AlZr on amorphous Al2O3 with 7 O/nm² between them
functional: ML-r²SCAN
remark: a learned potential made the glass; this method failed a lab check
WF_eff: 3.65 eV